These calculated values have been blurred a little, so none is exact.

The approximate HSE06 result for the complex binding energy (n-type limit, EF = Ec, positive = bound) of the complex formed by beryllium on the gallium site and tin on the indium site in CuAu-I ordered GaInAs2 (P-4m2, #115, an ordered alloy) (remark: Be_Ga–Sn_In(0) can rearrange into a lower defect) is about 0.2 eV.
The approximate r2SCAN data give the W_sep (unrelaxed) for a crystalline NiPt gate on Al2O3 (remark: a learned potential made the glass) as 0.88 J m-2.
In approximate HSE06, the energy of an interstitial in bulk Ge relative to the main interface site associated with Br as an interstitial at the interface of Ge on Si(111) (1.95×10¹⁴ per cm²) (remark: another sort of site lies lower) is about 0.01 eV.
In approximate r2SCAN+rVV10 with HSE06 band edges, the valence band lineup (PtSTe measured from GeH) associated with GeH on PtSTe (remark: this method failed a lab check: barrier for holes) is about 0.28 eV.
In the case of As on Si's site next to Zr on Si's site in α-quartz SiO2 (P3221), the complex binding energy (neutral defects, positive = bound) from approximate HSE06 is 0.3 eV.
In this work, the dopant energy in bulk In0.5Ga0.5As relative to bulk InP for Mg_Ga or Mg_In at the In0.5Ga0.5As/InP(001) interface (1.43×10¹⁴ per cm²) at the approximate HSE06 level is about -0.08 eV.
This section concerns R-3c LaAlO3(11-20) on Fd-3m Gd2Sn2O7(110) (remark: 4f levels left out), whose conduction band lineup (LaAlO3 measured from Gd2Sn2O7) in approximate r2SCAN+rVV10 with HSE06 band edges is 2.55 eV.
